Output of a DFT surrogate for possibly hypothetical materials.

NbYF<sub>8</sub> in Pcca, #54; ML-r2SCAN+rVV10 shifted to the HSE06 gap; optical birefringence (λ → ∞): 0.032
CuAl<sub>5</sub>S<sub>8</sub> in C2, #5; ML-r2SCAN+rVV10 and r2SCAN; maximum longitudinal piezoelectric strain coefficient: 1.7 pC/N
Sc<sub>3</sub>InAu in P6<sub>3</sub>/mmc, #194; ML-DFT (r2SCAN); modulus of elasticity: 103 GPa
Y<sub>16</sub>PdAl<sub>15</sub>O<sub>48</sub> in P-1, #2; ML-DFT (r2SCAN); predicted band-gap deformation potential dE_g/d ln V: 0.02 eV
Na2HgGe2S6 in Cc; ML-DFT (r2SCAN); Frohlich constant for electrons: 1.83
GaAgGePb<sub>2</sub>S<sub>8</sub> in I-4, #82, evaluated at temperature T = 300 K; ML-r2SCAN+rVV10; median lifetime of heat-carrying phonons: 12.2 ps
CuSe<sub>2</sub>(010) grown on V<sub>8</sub>N(210), fit 4; ML-r2SCAN+rVV10; shortest interfacial contact distance: 2.37 angstrom
Mn<sub>5</sub>As<sub>4</sub>Te in Immm, #71, Vac<sub>As</sub><sup>×</sup> defect, arsenic-rich environment; ML-DFT (r2SCAN); total magnetic moment change ΔM: 1.07 μ_B
SrMn<sub>2</sub>Ga<sub>2</sub> in P4/mbm, #127; ML-DFT (r2SCAN); maximum sphere-projected spin moment: 3.95 μ_B
Na<sub>3</sub>Zr<sub>3</sub>Sc<sub>3</sub>Se<sub>4</sub>S<sub>8</sub> in I-42d, #122, evaluated at temperature T = 300 K; ML-DFT (r2SCAN); phonon frequency below which 90% of the heat is carried: 175 1/cm
La5Mn4Al in P4/mmm; ML-DFT (r2SCAN); spin polarization at the Fermi level: -12 %
CsTlPdCl<sub>4</sub> in Pmmm, #47; ML-r2SCAN+rVV10 shifted to the HSE06 gap; optical birefringence (λ → ∞): 0.157
SrTe(100)/AgScSe<sub>2</sub>(0001) heterojunction, fit 2; ML-r2SCAN+rVV10 with HSE06 band edges; conduction band offset of the film with respect to the substrate: 0.24 eV
Ca<sub>4</sub>InO<sub>5</sub> in I4/m, #87, (110) facet; ML-DFT (r2SCAN); direction-averaged surface stress (tensile positive): 1.38 N/m
WRh<sub>2</sub>Pd in Pmmn, #59; ML-DFT (r2SCAN); density of states at the Fermi level: 0.67 per eV per atom
La<sub>2</sub>CuPtO<sub>6</sub> in C2/m, #12; ML-DFT (r2SCAN); vibrational Helmholtz free energy at 298 K: 23 meV/atom
Ba<sub>2</sub>CaRe<sub>2</sub>N<sub>6</sub> in C2/m, #12; ML-DFT (r2SCAN); valence-band separation E<sub>v1</sub> − E<sub>v2</sub>: 0.155 eV
Sc<sub>5</sub>Ti<sub>4</sub>Al<sub>6</sub>Cu<sub>5</sub>Si<sub>2</sub> in P2<sub>1</sub>/m, #11; ML-DFT (r2SCAN); optical reflectivity R at 550 nm: 52.2 %
Ge/AlAs0.25P0.75 on GaAs(001); ML-HSE06 with spin–orbit coupling; predicted band gap E<sub>g</sub> of the second layer: 1.85 eV
BaCr<sub>3</sub>In<sub>3</sub>Se<sub>10</sub> in R32, #155; ML-r2SCAN+rVV10 shifted to the HSE06 gap; index of refraction n for 589 nm light: 3.44
Ca<sub>2</sub>SnWO<sub>6</sub> in R3, #146, evaluated at temperature T = 300 K; ML-r2SCAN+U; median MFP of heat-carrying phonons: 22.3 nm
Ti<sub>2</sub>Sn<sub>2</sub>Co<sub>2</sub>InAl in P-4m2, #115; ML-DFT (r2SCAN); imaginary part of the interband dielectric function at 2 eV: 22.7
Ba<sub>2</sub>Pt<sub>4</sub>Co<sub>5</sub> in Fmmm, #69; ML-DFT (r2SCAN); position of the lowest plasmon resonance: 10.8 eV
Sr<sub>9</sub>Ta<sub>3</sub>Ga<sub>9</sub>Si<sub>4</sub>Ge<sub>2</sub>O<sub>42</sub> in P321, #150; ML-DFT (r2SCAN); cohesive energy including spin-orbit coupling: 5.86 eV atom⁻¹